ML-HSE06+D3 gives As2 Ga2 La1 Si2 (space group R-3m) an estimated band-gap energy of 0.1 eV.